Values estimated by a neural network for known or invented materials (not simulated directly):

compound  symmetry  theory  lateral contraction ratio ν
orthorhombic SrRu2Si2  Fddd  ML-r2SCAN meta-GGA  0.32